Values estimated by a neural network for real and hypothetical materials (not first-principles results).

With ML-DFT (r2SCAN), we obtain for In2O3–SiO2 glass (62.6 mol% In2O3, 37.4 mol% SiO2) (remark: a learned potential made the glass) a dielectric constant κ (static) of 13.3.
Calculations on Ge18Si15As25Te42 glass (at.%) with ML-DFT (r2SCAN) (remark: a learned potential made the glass) yield a dielectric constant κ (static) of 17.4.